MnFe5 (010) (Cm, monoclinic) by an ML model of the study of adsorption in HSE06 (starting from r2SCAN's structures) => adsorption energy of O by HSE06 -1.18 eV